Rough figures, taken from calculations and perturbed at random.

Evaluating the hole barrier for Lu$_5$Si$_3$ on top of AlGaN$_2$(0001) (remark: this method failed its lab check) with approximate r2SCAN with HSE06 band edges gives about 3.8 eV.
The hole barrier for Cmcm FeAl6(100) on Pnma YF3(010) (remark: this method failed a lab check: a barrier's change between two metals on one substrate), according to approximate r2SCAN+rVV10 with HSE06 band edges, is 8.11 eV.
Applied to chromium(100)/ML arsenene (remark: the sheet didn't stay whole; this method failed a lab check: a barrier's change between two contacts, against spectra), approximate r2SCAN+rVV10 with HSE06 band edges gives the hole barrier as 0.4 eV.
The table lists the approximate r2SCAN with HSE06 band edges hole barrier for Ti$_2$AlC on top of gallium antimonide (110) (remark: this method failed a lab check: a barrier's change between two contacts on one III–V crystal; this method failed a lab check: a barrier's change between two nitrides or other such compounds on Si or Ge) as 0.3 eV.
With approximate r2SCAN with HSE06 band edges, the hole barrier for ytterbium on top of cadmium selenide (0001) (remark: this method failed a lab check: a barrier's change between two contacts on one III–V crystal; this method failed a lab check: a barrier's change between two nitrides or other such compounds on Si or Ge) is about 2.2 eV.
The hole barrier obtained with approximate r2SCAN+rVV10 with HSE06 band edges for the ditungsten carbide (101)/zirconium germanate (112) interface (remark: this method failed a lab check: a barrier's change between two metals on one substrate) is 4.17 eV.
The table lists the approximate r2SCAN with HSE06 band edges hole barrier for Ni2Ge on SiGe(110) as about 0.9 eV.
Density functional theory with approximate r2SCAN with HSE06 band edges puts the hole barrier for a MgPt/a-SiO$_2$ gate stack (remark: a learned potential made the glass; doubtful) at 5.7 eV.
Approximate r2SCAN with HSE06 band edges hole barrier for Pd2Ge on Ga2AsSb(001) (remark: this method failed a lab check: a barrier's change between two contacts on one III–V crystal; this method failed a lab check: a barrier's change between two nitrides or other such compounds on Si or Ge): about 0.20 eV.
Q: What is the approximate r2SCAN with HSE06 band edges hole barrier for ScCu on top of aluminum arsenide (001) (remark: this method failed its lab check)? A: about 1.3 eV.
In the case of the PtSb(10$\bar{1}$1)/titanium dioxide (100) [P4$_2$/mnm] interface (remark: this method failed a lab check: a barrier's change between two metals on one substrate), the hole barrier from approximate r2SCAN+rVV10 with HSE06 band edges is about 3.24 eV.
In the case of Nb3Os on CdS(000-1) (remark: this method failed its lab check), the hole barrier from approximate r2SCAN with HSE06 band edges is 2.1 eV.
With approximate r2SCAN with HSE06 band edges, the hole barrier for Nb$_3$Rh on top of α-Ga$_2$O$_3$(11$\bar{2}$0) (remark: this method failed its lab check) is 4.0 eV.
Next is the PtSn(10$\bar{1}$0)/antimony trisulfide (100) interface (remark: this method failed a lab check: a barrier's change between two metals on one substrate), where approximate r2SCAN+rVV10 with HSE06 band edges puts the hole barrier at 1.44 eV.
Approximate r2SCAN with HSE06 band edges puts the hole barrier for crystalline Nb3Re on amorphous HfO2 (remark: a learned potential made the glass; doubtful) at about 4.5 eV.
Approximate r2SCAN with HSE06 band edges puts the hole barrier for Pd$_5$B$_2$ on top of germanium(111) (remark: this method failed its lab check) at 0.2 eV.
